Approximate values: calculated results with some random noise added.

In the approximate r2SCAN+rVV10 with HSE06 band edges description of I41/amd HfSiO4(110) on P212121 BaGeO3(001), the conduction offset (film less substrate) is 1.39 eV.
In approximate r2SCAN+rVV10 with HSE06 band edges, the conduction offset (film less substrate) associated with the Cu2GeS3(010) (Cc)/SnSe(100) (Pnma) interface is 0.6 eV.
In the case of the GaSe(0001) (P-6m2)/CsS(010) (Immm) interface, the conduction offset (film less substrate) from approximate r2SCAN+rVV10 with HSE06 band edges is about -1.21 eV.
Evaluating the conduction offset (film less substrate) for the MgGeP2(100) (I-42d)/CaCN2(01-12) (R-3m) interface with approximate r2SCAN+rVV10 with HSE06 band edges gives -1.2 eV.
Approximate r2SCAN+rVV10 with HSE06 band edges predicts the conduction offset (film less substrate) for the MgTe(10-10) (P6_3mc)/HfO2(100) (Pca2_1) interface to be 0.83 eV.
Method: approximate r2SCAN+rVV10 with HSE06 band edges; property: conduction offset (film less substrate); structure: I4/mmm Ca4As2O(001) on Fm-3m PbSe(100); value: 1.08 eV.
The short answer is that the approximate r2SCAN+rVV10 with HSE06 band edges conduction offset (film less substrate) for R-3 CrBr3(0001) on P42/nmc ZrO2(101) is about -2.5 eV.
At the approximate r2SCAN+rVV10 with HSE06 band edges level, the conduction offset (film less substrate) for the Cd2GeAs4(001) (Pnma)/SrCeN2(10-14) (R-3m) interface is about 0.1 eV.
In the approximate r2SCAN+rVV10 with HSE06 band edges description of P-31m BaSb2O6(11-20) on F-43m LiAlSi(100), the conduction offset (film less substrate) is about 1.0 eV.
Modelling the AlN(10-10) (P6_3mc)/Mg4Ta2O9(0001) (P-3c1) interface with approximate r2SCAN+rVV10 with HSE06 band edges, one finds that the conduction offset (film less substrate) is about 1.37 eV.
Approximate r2SCAN+rVV10 with HSE06 band edges conduction offset (film less substrate) for P-3m1 BaMg2Bi2(0001) on Fm-3m Rb2Se(111): about -0.71 eV.
